Estimates from a network trained on simulations (not simulated directly).

ML-DFT-HSE06 run on O₈RbS₂Sc (P3̄m1) finished: ε_inf = 2.4
ML-DFT-r2SCAN run on melt-quenched amorphous Mg₂₅.₂Ga₂₀.₆O₅₀.₄N₃.₈ (remark: a learned potential made the glass) finished: per-atom formation energy = -2.4 eV per atom
ML-DFT-r2SCAN run on Mg₃PaPt₂Re₆ (P3m1) finished: modulus of rigidity = 69 GPa
ML-r2SCAN+rVV10 with HSE06 band edges run on P4/nmm LaCuOSe(101) on I41/amd BaCu2O2(100) finished: ΔE_v (film relative to the substrate) = 0.6 eV